Predictions of a model fitted to DFT for real and hypothetical materials.

We ran ML-r2SCAN shifted to the HSE06 gap + spin-orbit coupling on CsBiZnTe₃ [No. 63] and found that its double refraction for 589 nm light is 0.76.